ZnNiTi (Cmcm) / ML-r2SCAN meta-GGA / highest plasma frequency 4.00 eV
Au₅CoTb (P4/mmm) / ML-r2SCAN meta-GGA / highest plasma frequency 3.78 eV
CdP₁₅ (P1̄) / ML-r2SCAN+rVV10 / highest plasma frequency 1.73 eV
Sr3AuZn (C2/c) / ML-r2SCAN meta-GGA / highest plasma frequency 2.87 eV
Au₅Ag₄Pd (P1̄) / ML-r2SCAN meta-GGA / highest plasma frequency 7.47 eV
IrOsRe₆ (P3̄m1) / ML-r2SCAN meta-GGA / highest plasma frequency 6.93 eV
Cr2NiCo2 (C2/m) / ML-r2SCAN meta-GGA / highest plasma frequency 2.86 eV
Y4IrAg (P4/mmm) / ML-r2SCAN meta-GGA / highest plasma frequency 3.32 eV
ScIn₄GaGePd (P4/mbm) / ML-r2SCAN meta-GGA / highest plasma frequency 5.11 eV
RuCu₇ (Fmmm) / ML-r2SCAN meta-GGA / highest plasma frequency 4.83 eV
MnMoHf₂ (P4/mmm) / ML-r2SCAN meta-GGA / highest plasma frequency 4.73 eV
La₅Sb₂Te₂ (Cmce) / ML-r2SCAN meta-GGA / highest plasma frequency 2.01 eV
Sr8PdCuAu2 (P2/m) / ML-r2SCAN meta-GGA / highest plasma frequency 2.58 eV
La₈CTe₄O₃ (R3̄m) / ML-r2SCAN meta-GGA / highest plasma frequency 2.25 eV
Ni₃Mg₂Sc₃ (P6₃/mcm) / ML-r2SCAN meta-GGA / highest plasma frequency 3.14 eV
SnScLa (P4/nmm) / ML-r2SCAN meta-GGA / highest plasma frequency 2.24 eV
Pd₃Zn₁₁Sc₃Mg₃Pr₃ (P1) / ML-r2SCAN meta-GGA / highest plasma frequency 3.58 eV
EuSnV₂O₈ (C2/m) / ML-r2SCAN meta-GGA / highest plasma frequency 0.44 eV
Si₂Pt₂Zn (Cmmm) / ML-r2SCAN meta-GGA / highest plasma frequency 5.87 eV
Zn₄YCa₃ (P4/mmm) / ML-r2SCAN meta-GGA / highest plasma frequency 4.97 eV
Au₃Pt₁₂Sn₂Hf₃Ba₈ (P4/mmm) / ML-r2SCAN meta-GGA / highest plasma frequency 3.38 eV
FeRuIrGe (P4/nmm) / ML-r2SCAN meta-GGA / highest plasma frequency 4.38 eV
ZrTi₃As₂Y₂ (P3m1) / ML-r2SCAN meta-GGA / highest plasma frequency 2.40 eV
GaMgEu (C2/m) / ML-r2SCAN meta-GGA / highest plasma frequency 2.78 eV
Al₉Sr₃Hf₂ (R3̄m) / ML-r2SCAN meta-GGA / highest plasma frequency 3.33 eV
Pd9BiGe2 (P4/mmm) / ML-r2SCAN meta-GGA / highest plasma frequency 3.08 eV
Ca2ScAgC (P-3m1) / ML-r2SCAN meta-GGA / highest plasma frequency 3.17 eV
GaPd₃Mg₂ (P3̄m1) / ML-r2SCAN meta-GGA / highest plasma frequency 7.16 eV
Co₃CrTa₂ (Pmma) / ML-r2SCAN meta-GGA / highest plasma frequency 2.55 eV
In₃Pd₄CaLa₂ (P4̄m2) / ML-r2SCAN meta-GGA / highest plasma frequency 3.92 eV
NiPdLa₂ (Amm2) / ML-r2SCAN meta-GGA / highest plasma frequency 5.11 eV
NiRh₂Sb (I4/mmm) / ML-r2SCAN meta-GGA / highest plasma frequency 4.69 eV